Machine-learning estimates, not calculations

According to estimated HSE06 hybrid DFT, the sodium–copper complex (Na_i–Cu_i) in monoclinic hafnia has a binding energy (positive if they attract) (Cu_i(-1) + Na_i(-1) → Cu_i–Na_i(-2)) of 0.33 eV.